Estimates for ideal, clean interfaces

a film of CuAu3(100) on lithium iodide (100) was studied in ML-r2SCAN+rVV10 (remark: this method failed a lab check: work of separation), where its work of separation equals 0.6 J/m².